Machine-learning estimates, not calculations

fcc platinum (110)/orthorhombic platinum digermanide (110) interface by surrogate r2SCAN+rVV10 => work of separation 3.75 J m-2
I4/mcm Fe2B(001) on Fm-3m Pd(111) by surrogate r2SCAN+rVV10 => work of separation 4.53 J m-2